Machine-learning estimates, not calculations

Task: estimate the surrogate r2SCAN+rVV10 result for the hexagonal Nb2GaC(0001)/α-MoGe2(001) interface.
Answer: work of separation 4.2 J/m²

Task: estimate the surrogate r2SCAN+rVV10 result for the hexagonal MnAs(10-10)/B2 TiRe(110) interface.
Answer: work of separation 3 J/m²

Task: estimate the surrogate r2SCAN+rVV10 result for the antiperovskite Ti3InN(111)/orthorhombic ScGe(001) interface.
Answer: work of separation 2.6 J/m²

Task: estimate the surrogate r2SCAN+rVV10 result for the hexagonal PbI2(0001) [4H polytype]/cubic ZnS(111)B interface.
Answer: work of separation 0.2 J/m²